Surrogate-model predictions

| formula | symmetry | system | method | remark | result |
|---|---|---|---|---|---|
| 3C-SiC | F-43m | Li_i-Cl_C pair | ML-estimated DFT-HSE06 | - | binding energy (positive if they attract) (Fermi level at the valence band's top) -1.34 eV |
| SiGe | F-43m | Co migration by the interstitial mechanism, ordered zinc-blende, charge 0 | estimated DFT-HSE06 | - | migration barrier 0.39 eV |
| cubic diamond (C) | - | Cr_i-As_C pair | estimated DFT-HSE06 | - | binding energy (positive if they attract) (As_C(+1) + Cr_i(+1) → As_C–Cr_i(+2)) -0.63 eV |
| ceria (CeO2) | Fm-3m | B on Ce's site next to Mg on Ce's site | ML-predicted DFT-HSE06 | shallow levels aren't counted | transition level above valence band (+1/0) 0.99 eV |
| BN | F-43m | La_B-Ca_B pair | ML-estimated DFT-HSE06 | - | binding energy (positive if they attract) (Ca_B(0) + La_B(+1) → Ca_B–La_B(+1)) 1.54 eV |
| InGaZnO4 | P2/m | Sc_Ga-Cd_In pair, ordered arrangement of the alloy atoms | ML-estimated DFT-HSE06 | - | binding energy (positive if they attract) (Cd_In(+1) + Sc_Ga(0) → Cd_In–Sc_Ga(+1)) 0.07 eV |
| ZrSiO4 | I41/amd | interstitial Pt diffusion, zircon-type, net charge 0 | surrogate DFT-r2SCAN | - | migration barrier 0.63 eV |
| anatase TiO2 | I41/amd | V_Ti-S_O pair | ML-predicted DFT-HSE06 | - | binding energy (positive if they attract) (S_O(+6) + v_Ti(-4) → S_O–v_Ti(+2)) 4.98 eV |
| ordered Hf0.5Zr0.5O2 | Pc | W_Zr-Fe_Hf pair, ordered arrangement of the alloy atoms | ML-DFT-HSE06 | - | binding energy (positive if they attract) (Fe_Hf(-1) + W_Zr(+1) → Fe_Hf–W_Zr(0)) 0.66 eV |
| rhombohedral perovskite LaAlO3 | - | Ti_Al-C_Al pair | ML-estimated DFT-HSE06 | - | binding energy (positive if they attract) (C_Al(-2) + Ti_Al(0) → C_Al–Ti_Al(-2)) 0.42 eV |
| 2H-WS2 | P63/mmc | Ti on W's site next to a vacancy of W | ML-predicted DFT-HSE06 | shallow levels aren't counted | transition level below conduction band (-2/-3) 0.17 eV |
| zinc-blende InP | - | Zn_In-Ca_In pair | ML-estimated DFT-HSE06 | - | binding energy (positive if they attract) (between neutral defects) 0.13 eV |
| Si-I | - | P_Si-Lu_Si pair | estimated DFT-HSE06 | - | binding energy (positive if they attract) (Lu_Si(0) + P_Si(+1) → Lu_Si–P_Si(+1)) 0.73 eV |
| Si2N2O | Cmc21 | Ga on Si's site next to a vacancy of N | ML-DFT-HSE06 | - | binding energy (positive if they attract) (Fermi level at the conduction band's bottom) -0.65 eV |
| zinc-blende GaAs | - | O_i-Ti_Ga pair | estimated DFT-HSE06 | shallow levels aren't counted | transition level above valence band (+1/0) 0.75 eV |
| cubic ZnTe | - | O_i-N_Te pair | ML-predicted DFT-HSE06 | - | binding energy (positive if they attract) (N_Te(-1) + O_i(+1) → N_Te–O_i(0)) 0.95 eV |
| wurtzite AlN | P63mc | Sc on Al's site next to Sn on Al's site | estimated DFT-HSE06 | - | binding energy (positive if they attract) (Sc_Al(0) + Sn_Al(+1) → Sc_Al–Sn_Al(+1)) -0.02 eV |
| monoclinic ZrO2 | P21/c | F on O's site next to In on Zr's site | ML-DFT-HSE06 | shallow levels aren't counted | transition level above valence band (+1/0) 0.34 eV |
| ferroelectric orthorhombic HfO2 | - | Hf_i-Y_Hf pair | ML-estimated DFT-HSE06 | - | binding energy (positive if they attract) (Y_Hf(-1) + Hf_i(-1) → Y_Hf–Hf_i(-2)) 0.21 eV |
| GaP | F-43m | V_Ga-mediated Li_Ga diffusion, zinc-blende, net charge -5 | ML-estimated DFT-r2SCAN | - | migration barrier 1.78 eV |
| α-Al2O3 | R-3c | Zr_Al-W_Al pair | ML-DFT-HSE06 | - | binding energy (positive if they attract) (W_Al(+1) + Zr_Al(+1) → W_Al–Zr_Al(+2)) -0.11 eV |
| wurtzite GaN | P63mc | N_i-As_Ga pair | ML-DFT-HSE06 | - | binding energy (positive if they attract) (As_Ga(+1) + N_i(0) → As_Ga–N_i(+1)) 2.19 eV |
| zinc-blende GaSb | F-43m | I_Sb-I_Sb pair | surrogate DFT-HSE06 | - | binding energy (positive if they attract) (Fermi level at the conduction band's bottom) 0.43 eV |
| cubic ZnS | - | O_S-Na_Zn pair | estimated DFT-HSE06 | - | binding energy (positive if they attract) (Na_Zn(-1) + O_S(0) → Na_Zn–O_S(-1)) 0.79 eV |